compound, theory, remark, modulus of elasticity [GPa]
B₅₆Ta₉Zr₃₅ glass, ML-r2SCAN meta-GGA, a learned potential made the glass; the modulus is about 15% above a fully relaxed glass's, 215
Ta₀.₈₄La₀.₁₆O₂.₃₄ glass, ML-r2SCAN+rVV10, a learned potential made the glass, 87
"non-crystalline ZnO-WO3-GeO2 (27 mol% WO3 and 15 mol% GeO2, balance ZnO)", ML-r2SCAN+rVV10, a learned potential made the glass, 62
amorphous Si85Fe10Sr5 oxynitride with 29% N, ML-r2SCAN+rVV10, a learned potential made the glass, 107
Si₀.₇₁Mg₀.₂₃Ca₀.₀₆OxNy glass (N/(N+O) = 0.23), ML-r2SCAN+rVV10, a learned potential made the glass, 109
Zn₀.₈₄Si₀.₁B₀.₀₆O₁.₁₃ glass, ML-r2SCAN+rVV10, a learned potential made the glass, 85
B₀.₇₃Si₀.₁₈H₀.₀₉ glass (density 1.685 g/cm³), ML-r2SCAN+rVV10, a learned potential made the glass, 105
B₄₇C₄₉Lu₄ glass, ML-r2SCAN meta-GGA, a learned potential made the glass; the modulus is about 15% above a fully relaxed glass's, 208